Estimated by a model fitted to DFT

Compound	Symmetry	Case	Functional	Remark	Result
ordered Hf$_{0.5}$Zr$_{0.5}$O$_2$	#7	C-Si pair (CHf–SiO), an ordered alloy	ML-predicted hybrid DFT (HSE06)	shallow levels aren't counted	(4-/6-) transition level below the conduction band 0.21 eV
monoclinic ZrO$_2$	-	B-H pair (B$_\text{Zr}$–H$_\text{i}$)	ML-estimated hybrid DFT (HSE06)	shallow levels aren't counted	(2+/+) double donor level below the conduction band 4.64 eV
4H-SiC	P63mc	Ga on Si's site next to Ge on C's site	estimated hybrid DFT (HSE06)	shallow levels aren't counted	(+/0) donor level below the conduction band 2.84 eV
o-HfO$_2$	#29	Ca-Te pair (CaHf–TeO)	ML-estimated hybrid DFT (HSE06)	shallow levels aren't counted	(0/2-) transition level below the conduction band 3.61 eV
α-Al$_2$O$_3$	-	Sn-O pair (Sn$_\text{Al}$–O$_\text{i}$)	ML-estimated hybrid DFT (HSE06)	shallow levels aren't counted	(-/3-) transition level below the conduction band 1.68 eV